Properties predicted by machine learning for real and hypothetical materials (not simulated directly):

formula & theory & energy per unit interface area [J m⁻²] \\
\hline
film of Ti$_{3}$Pt on AlGaAs$_{2}$ (001) & ML-r2SCAN & 0.26 \\
film of AuGa on AlN (10-10) & ML-r2SCAN & 1.70 \\
ErSb on Ga2AsP(001) & ML-r2SCAN & 0.40 \\
film of ScNi$_{2}$Ga on Si (100) & ML-r2SCAN & 0.00 \\